Surrogate-model predictions

Compound & Functional & Remark & Work of separation [J/m²] \\
\hline
Li$_{3}$As(0001) [P6$_{3}$/mmc] with a Hf$_{3}$Al$_{3}$C$_{5}$(0001) [P6$_{3}$/mmc] overlayer & ML-estimated r2SCAN+rVV10 & this method failed a lab check: work of separation & 1.1 \\